Au1 In2 Pd1 [Fm-3m, cubic], (100) facet by ML-r2SCAN => electron work function 4.4 eV